Surrogate-model predictions

According to ML-predicted r2SCAN+rVV10, I4/mmm BaO2(001) on P4/nmm WO3(001) has a work of separation (WoS) of 0.41 J/m².
According to ML-predicted r2SCAN+rVV10, the hexagonal V2AlC(0001)/L21 Co2FeGa(100) interface has a work of separation (WoS) of 5.21 J/m².
At the ML-predicted r2SCAN+rVV10 level, the hexagonal Zr(10-10)/tetragonal Ba4Sb2O(001) interface (remark: this method failed a lab check: work of separation) shows a work of separation (WoS) of 1.63 J/m².
At the ML-predicted r2SCAN+rVV10 level, the orthorhombic W2C(010)/α-AlAsO4(01-12) interface (remark: this method failed a lab check: work of separation) shows a work of separation (WoS) of 2.83 J/m².
According to ML-predicted r2SCAN+rVV10, P63/mmc Zn(0001) on Pm-3m MgPd(110) has a work of separation (WoS) of 1.89 J/m².
According to ML-predicted r2SCAN+rVV10, P21/m In6S7(100) on I4/mmm Dy2O2Te(103) has a work of separation (WoS) of 0.93 J/m².
At the ML-predicted r2SCAN+rVV10 level, K(110) on B-ended YB2(0001) (aluminium diboride structure) (remark: this method has passed no lab check, and failed one on pairs that react) shows an interfacial cleavage energy of 1.93 J/m².
At the ML-predicted r2SCAN+rVV10 level, the monoclinic Nb2Se3(10-1)/tetragonal TaP(101) interface shows a work of separation (WoS) of 0.83 J/m².
At the ML-predicted r2SCAN+rVV10 level, the AlB2-type YSi2(10-10)/face-centered cubic Ag(111) interface shows a work of separation (WoS) of 1.76 J/m².
According to ML-predicted r2SCAN+rVV10, the tetragonal BaNb7O9(001)/cubic VH2(110) interface has a work of separation (WoS) of 1.78 J/m².
According to ML-predicted r2SCAN+rVV10, the hexagonal Sr(10-11)/tetragonal TmOI(001) interface (remark: this method failed a lab check: work of separation) has a work of separation (WoS) of 0.77 J/m².
At the ML-predicted r2SCAN+rVV10 level, the cubic CsBr(100)/cubic SrZrO3(110) interface shows a work of separation (WoS) of 0.61 J/m².